Machine-learning estimates, not calculations

Within ML-r²SCAN+rVV10, I-42d SiO2(100) on I4/mmm Sr4As2O(001) is found to have a W_sep of 2.02 J m⁻².

Within ML-r²SCAN+rVV10, Fm-3m NiSi2(110) on Fm-3m Rh2P(100) is found to have a W_sep of 4.45 J m⁻².

Within ML-r²SCAN+rVV10, tetragonal NdSF(001) covered by orthorhombic ZrPtGe(100) (remark: this method failed a lab check: work of separation) is found to have a W_sep of 2.17 J m⁻².

orthorhombic BaSiO3(001) covered by tetragonal Y2BiO2(103) was studied in ML-r²SCAN+rVV10 (remark: this method failed a lab check: work of separation), where its W_sep equals 1.07 J m⁻².